Machine-learning estimates, not calculations

Calculations on substitutional Li on the Mg site and Ag on the Mg sublattice side by side in rock-salt MgO with ML-predicted HSE06 yield a binding energy when E_F lies at the conduction band's bottom of -0.34 eV.

Calculations on the nearest-neighbour pair of interstitial Cu and one O atom in an interstitial position in diamond-cubic Ge in Fd-3m with ML-estimated HSE06 yield a binding energy (positive if they attract) (between neutral defects) of 0.25 eV.